Task: estimate the ML-HSE06 + SOC result for the InP/In₀.₅Ga₀.₅As₀.₅₆₂₅Sb₀.₄₃₇₅ interface (substrate: GaSb(110)) (remark: this method failed a lab check).
Answer: valence band offset of the first layer with respect to the second layer -0.60 eV